Estimated by a model fitted to DFT

4H-SiC, Sb on Si's site next to interstitial Mn / estimated HSE06 / association energy for Sb_Si(+1) + Mn_i(-1) → Sb_Si–Mn_i(0) 0.6 eV
germanium, complex of N in place of one Ge atom and a Li interstitial / ML-HSE06 / stabilization energy of the pair in N_Ge(-1) + Li_i(+1) → N_Ge–Li_i(0) 0.98 eV
θ-Al2O3, complex of a vacancy on the Al site and a C_i interstitial / ML-estimated HSE06 / binding energy (positive if they attract) (v_Al(+1) + C_i(+2) → v_Al–C_i(+3)) 3.97 eV
tetragonal SrTiO3, interstitial Mn adjacent to substitutional La on the Sr site / ML-HSE06 / binding energy for La_Sr(+1) + Mn_i(+4) → La_Sr–Mn_i(+5) -0.12 eV
wurtzite GaN, W on Ga's site next to interstitial Cl / ML-HSE06 / binding energy (positive if they attract) (W_Ga(+1) + Cl_i(0) → W_Ga–Cl_i(+1)) 1.18 eV
ZB GaAs, K at an interstitial site with one Cu atom in place of a host Ga atom as its nearest neighbour / estimated HSE06 / binding energy (positive if they attract) (Fermi level at the valence band's top) 0.36 eV
bixbyite In2O3 in Ia-3, F_i defect in the first coordination shell of substitutional S on the O site / estimated HSE06 / binding energy (positive if they attract) (S_O(0) + F_i(-1) → S_O–F_i(-1)) 0.26 eV
zincite (ZnO), nearest-neighbor pair of tin substituting for zinc and gallium on the zinc site / estimated HSE06 / fixed-charge binding energy for Ga_Zn(+1) + Sn_Zn(+1) → Ga_Zn–Sn_Zn(+2) -0.49 eV
monoclinic HfO2 in P21/c, monoclinic, complex formed by a lithium interstitial and a vanadium interstitial / estimated HSE06 hybrid DFT / pairing energy ((Li_i-vanadium_i)⁻ formed from Li_i⁰ + vanadium_i⁻, > 0 is attractive) 0.75 eV
silicon, Sb_Si-Mn_i complex / estimated HSE06 / binding energy (positive if they attract) (Sb_Si(+1) + Mn_i(0) → Sb_Si–Mn_i(+1)) 0.07 eV
zinc-blende AlAs in F-43m, substitutional Mg on the Al site in the first coordination shell of Cl at a site normally held by As / ML-HSE06 / binding energy of the complex formed via Cl_As(+2) + Mg_Al(-1) → Cl_As–Mg_Al(+1) 1.37 eV
alpha-quartz SiO2, C at a site normally held by O with a single Re atom replacing Si as its nearest neighbour / surrogate HSE06 / binding energy (positive if they attract) (C_O(0) + Re_Si(+2) → C_O–Re_Si(+2)) 2.37 eV
zinc blende Si₀.₅Ge₀.₅ in F4̄3m, cubic, defect pair of interstitial vanadium and Mg substituting for Si, ordered alloy / ML-estimated HSE06 / pair binding energy for Mg_{Si}′′ + vanadiumᵢ• → (Mg_{Si}–vanadiumᵢ)′ (positive = bound) 1.1 eV
orthorhombic Si2N2O, Mo_Si-Cu_i complex / ML-estimated HSE06 / binding energy (positive if they attract) (Fermi level at the valence band's top) -1.83 eV
cubic GaP, Cd at a site normally held by Ga directly beside the Ca-on-Ga substitution / surrogate HSE06 / reaction energy gain for Ca_Ga(-1) + Cd_Ga(-1) + h⁺ → Ca_Ga–Cd_Ga(-1) 0 eV
rutile SnO2, 1NN complex of one Fe atom in place of a host Sn atom with I at a site normally held by O / estimated HSE06 / binding energy (positive if they attract) (between neutral defects) 0.55 eV
rutile TiO2 in P42/mnm, nearest-neighbour configuration of substitutional In on the Ti site and S substituting for O / estimated HSE06 / pair binding energy at total charge +1 0.21 eV
cubic Y2O3 in Ia-3, oxygen interstitial beside a manganese interstitial / estimated HSE06 / pair binding energy for a Fermi level at the conduction band's bottom -0.3 eV
monoclinic ZrO2 in P21/c, F interstitial and a single Mn interstitial on neighbouring sites / ML-estimated HSE06 / charge-conserving binding energy for F_i(0) + Mn_i(+4) → F_i–Mn_i(+4) 0.23 eV
bulk 2H-MoS2, Zn at a site normally held by Mo and substitutional Na on the Mo site on neighbouring sites / ML-estimated HSE06 / fixed-charge binding energy (q = 0) 1.51 eV
CuAu-I ordered InGaAs2, 1NN complex of a single Nb atom replacing Ga with C occupying one As site, an ordered alloy / estimated HSE06 / binding energy (positive if they attract) (Fermi level at the valence band's top) 0.72 eV
cubic Sc2O3 in Ia-3, interstitial N next to interstitial Ni / ML-HSE06 / binding energy (positive if they attract) (N_i(0) + Ni_i(+1) → N_i–Ni_i(+1)) 1 eV
β-Ga2O3, O_i defect next to an interstitial N atom / ML-estimated HSE06 / binding energy for E_F pinned at the host's own trapped hole's level -0.65 eV
InGaZnO4 in P2/m, single Fe atom replacing Ga immediately neighbouring one Ga atom in place of a host Zn atom, an ordered alloy / ML-estimated HSE06 / binding energy (positive if they attract) (Fe_Ga(0) + Ga_Zn(+1) → Fe_Ga–Ga_Zn(+1)) 0.06 eV
wurtzite AlN in P63mc, substitutional Ba on the Al sublattice beside As on the N site / ML-predicted HSE06 / binding energy (positive if they attract) (As_N(+1) + Ba_Al(+1) → As_N–Ba_Al(+2)) 1.94 eV
Hf0.5Zr0.5O2 in hafnia's polar orthorhombic form, with Hf and Zr in alternate (001) planes, Ge on Hf's site next to W on Hf's site / estimated HSE06 / binding energy, neutral complex from neutral partners 0.1 eV